Machine-learning estimates, not calculations

Calculations on I4/mmm Pt2Si(101) on I4/m Ti5Se4(100) with estimated r²SCAN+rVV10 yield a work of separation of 1.23 J/m².
With estimated r²SCAN+rVV10, we obtain for a PtGe2(010)/ScPtSb(110) stack (remark: this method failed a lab check: work of separation) a work of separation of 1.87 J/m².
Calculations on a hexagonal Co(0001)/LiNbO3(11-20) stack with estimated r²SCAN+rVV10 (remark: this method failed a lab check: work of separation) yield a work of separation of 1.62 J/m².
Calculations on a CoCr2O4(111)/CdP2(110) stack with estimated r²SCAN+rVV10 yield a work of separation of 0.99 J/m².